Predictions of a model fitted to DFT (not calculations):

1. (100) SrRu2GeAs surface (space group I4mm): ML-DFT (r2SCAN) WF 3.81 eV
2. KMn3AlO8 (space group Cm), manganese interstitial: ML-r²SCAN with HSE06 band edges (remark: further charges may be stable) (+/0) level relative to the valence band maximum 2.81 eV
3. a-H14Mg8Ta78 (mass density 2.072 g cm⁻³): ML-r²SCAN+rVV10 (remark: a learned potential made the glass) formation energy relative to the pure elements 0.24 eV/atom
4. NdInHf2O7 (space group Cc), temperature: 300: ML-DFT (r2SCAN) mean κ_lat at 300 K with no phonon–isotope scattering (r2SCAN phonon BTE) 2.19 W/(m K)
5. Al0.75Ga0.25As0.4375P0.5625/In0.0625Ga0.9375As0.3125Sb0.6875 grown on InP(001): ML-HSE06 + spin-orbit coupling (remark: this method failed a lab check) valence band offset ΔEv (positive if lower in In0.0625Ga0.9375As0.3125Sb0.6875) -1.00 eV
6. RbDy2SbO6 (space group C2/m): ML-hybrid DFT (HSE06) (remark: 4f levels left out) predicted bandgap 4.95 eV
7. Gd3ScO6 (space group R-3): ML-DFT (r2SCAN) electronic part of the relative permittivity at the r²SCAN level 4.02
8. BeSnAs2 (space group I-42d), (Be_Sn + Sn_Be) defect complex, charge: 0: ML-DFT (r2SCAN) swap energy ΔE_swap for two nearby atoms 1.00 eV
9. W3Se5S5 (space group P1): ML-r²SCAN+rVV10 predicted bandgap 1.40 eV
10. Pa3Tc2CoSn3 (space group P-62m): ML-DFT (r2SCAN) plasma frequency 2.07 eV
11. Y2Bi4O9 (space group C2), temperature: 300: ML-DFT (r2SCAN) mean κ_lat at 300 K with no phonon–isotope scattering (r2SCAN phonon BTE) 1.40 W/(m K)
12. Na(110) on BaWO4(001) (scheelite structure): ML-r²SCAN+rVV10 (remark: this method failed a lab check) interface separation energy 0.39 J m⁻²
13. VCuB3O8 (space group C2): ML-r²SCAN+U hole mass 8.7 m₀
14. CeNa3Br7 (space group Cm): ML-r²SCAN+rVV10 hole mass 4.9 m₀
15. CsDyCdSe3 (space group Cmcm): ML-r²SCAN+rVV10 (remark: without LO-TO splitting) maximum zone-center phonon frequency (no LO-TO splitting) 209 cm^-1
16. Ni(111)/monolayer MoSe2 junction: ML-r²SCAN+rVV10 unrelaxed separation energy per unit area 1.24 J m⁻²
17. Sc2Si (space group Pnma): ML-r²SCAN, quasi-harmonic to first order mean linear thermal expansion coefficient at 300 K from r2SCAN 10.1 ×10⁻⁶ K⁻¹
18. SiO2/HfO2 (amorphous, oxide dipole layer with Lu/Te = 75/25): ML-DFT (r2SCAN) (remark: a learned potential made the glass; this method failed a lab check; the HfO2 is largely crystalline) change in threshold voltage -0.321 V
19. a-As11Ga17Se72: ML-r²SCAN+D3 (remark: a learned potential made the glass) energy of formation (E_form) -0.21 eV/atom
20. LaNa2ScO4 (space group P-3m1): ML-DFT (r2SCAN) static dielectric constant κ 21.1
21. SrSi2Cu9 (space group P-4n2): ML-DFT (r2SCAN) modulus of rigidity 48.0 GPa
22. Al2O3 with a crystalline PdHf overlayer, with 7 interfacial O atoms per nm²: ML-DFT (r2SCAN) (remark: a learned potential made the glass) unrelaxed interfacial separation energy per unit area 3.52 J m⁻²
23. β-Al0.75In0.5Ga0.75O3/β-Al1.5In0.25Ga0.25O3 grown on β-Al1.25In0.5Ga0.25O3(010): an ML model of a dielectric-dependent hybrid + spin-orbit coupling (remark: this method failed a lab check) valence band offset ΔEv (positive if lower in β-Al1.5In0.25Ga0.25O3) 0.24 eV
24. SnSiS3 (space group P6_3mc): ML-hybrid DFT (HSE06) high-frequency relative permittivity 6.66
25. HfScCN (space group P4/nmm): ML-DFT (r2SCAN) incompressibility 227 GPa
26. P-6m2 GaSe(0001) on P-4m2 Si3Ge(112) [diamond structure (110)], fit 4: ML-r²SCAN+rVV10 (remark: this method failed a lab check) work of separation per unit area 0.25 J m⁻²
27. (102) Sr2CuF6 surface (space group I4/mmm), from the bulk band edges: ML-hybrid DFT (HSE06) ionization potential (IP) 7.54 eV
28. Ga0.5625In0.4375As/Sn0.03125Ge0.96875 grown on GaAs(110): ML-HSE06 + spin-orbit coupling (remark: this method failed a lab check) conduction band offset ΔEc (positive if lower in In0.4375Ga0.5625As) 0.18 eV
29. HfCo6In (space group P4/mmm): ML-DFT (r2SCAN) E_f 0.00 eV/atom
30. VZn4Cu (space group P4/mmm): ML-DFT (r2SCAN) modulus of rigidity 48.3 GPa
31. Ag5Mn2Br12 (space group C2/m): ML-r²SCAN+U plasma frequency 1.04 eV
32. K6Ta3Nb3O12(BO3)4 (space group Pmc2_1): ML-hybrid DFT (HSE06) predicted bandgap 3.80 eV